These calculated values have been blurred a little, so none is exact.

Property: (+3/+2) triple donor level above the valence band; system: the N-N pair (N(O)–N(O)) in cubic scandium oxide (Ia-3); approximate PBE0 value: about 2.2 eV.
The predicted electron barrier from SiH into GaS for a bilayer with GaS on top of SiH, using approximate r²SCAN+rVV10 with HSE06 band edges, is about -0.38 eV.
With exchange and correlation described by approximate r²SCAN+rVV10, the interface separation energy for a NaTlO2(10-14) [R-3m]/InSb(100) [F-43m] junction is 0.5 J m⁻².
Based on approximate HSE06 + SOC, the ΦBn shift for As_Ge on the film side of the a-Ti0.50(Si,Ge)0.50/Si0.5Ge0.5 contact (sample 4, site 6, neighbors: 7 Ti + 1 Ge + 1 Si) is estimated at -0.11 eV.
If you need the electron barrier from PtSe2 into BiOI for a bilayer with BiOI on top of PtSe2, approximate r²SCAN+rVV10 with HSE06 band edges gives about -0.6 eV.
The approximate r²SCAN (VASP, relaxed) data give the ΦBn shift for the B-for-Si substitution at plane 3, site 1 (4-fold coordinated by Si) in a-Ti0.50Si0.50-on-Si contact sample 11 as 0.3 eV.
[approximate DFT (r2SCAN)] The impurity segregation energy (interface minus bulk AlAs) for F_i at the AlAs/GaAs(001) heterointerface (incorporated dose: 0.78x10^14 at/cm2) is -0.16 eV.
The ΔE for solute transfer (bulk GaAs → bulk In0.5Ga0.5P) obtained with approximate DFT (r2SCAN) for Sb in place of As or P at the interface of In0.5Ga0.5P on GaAs(001) (1.56×10¹⁴ per cm²) is about 0.1 eV.
For the H-O pair (H(i)–O(i)) in α-alumina, the Eb (H(i)^{+1} + O(i)^{+1} ⇌ (H(i)–O(i))^{+2}, positive if bound) expected from approximate PBE0 is about -0.64 eV.
Evaluating the rigid work of separation for Ir3Pb on amorphous Al2O3 (remark: a learned potential made the glass) with approximate DFT (r2SCAN) gives 0.77 J m⁻².
In the case of the vacancy-H pair (V(Ge)–H(i)) in diamond-cubic germanium (Fd-3m), the (−2/−3) triple acceptor level above the valence band from approximate hybrid DFT (HSE06) is 0.47 eV.
The predicted ΦBn shift for substitutional Sn on Si site 2 (2 Ti and 2 Si neighbors) in layer 1 of the a-Ti0.50Si0.50/Si interface (sample 10), using approximate HSE06 (VASP, unrelaxed), is -0.03 eV.
Approximate DFT (r2SCAN) puts the upper bound to the energy barrier for migration in three dimensions for the N–vacancy pair moving on the O sublattice in gallium oxide (C2/m, β-phase, charge state -1) at about 4.8 eV.
In this work, the Eb (n-type limit, EF = Ec, positive if bound) for the Ta-Y pair (Ta(Hf)–Y(Zr)) in ordered Hf0.5Zr0.5O2 (Pc, compositionally ordered alloy) (remark: some electrons of Ta_Hf–Y_Zr(-5) may be the host's own; Ta_Hf–Y_Zr(-5) may not be converged; some electrons of Ta_Hf(-4) may be the host's own) at the approximate hybrid DFT (HSE06) level is -0.4 eV.
Based on approximate r²SCAN (VASP, relaxed), the ΦBn shift for P_Si at the a-Ti0.62(Si,Ge)0.38/Si0.5Ge0.5 interface (sample 1, layer 1, site 4, nearest neighbors: 2 Ti, 3 Ge) is estimated at about -0.01 eV.
For the Cu–vacancy pair moving on the Ag sublattice in silver (Fm-3m, fcc), the Q (diffusion) at the approximate DFT (r2SCAN) level of theory is 1.2 eV.
For the ΔE for solute transfer (bulk GaN → bulk In0.25Ga0.75N) for Se incorporated on the N sublattice at the In0.25Ga0.75N-on-GaN(0001) interface (incorporated dose: 2.85x10^14 at/cm2), the approximate hybrid DFT (HSE06) value is about -0.4 eV.
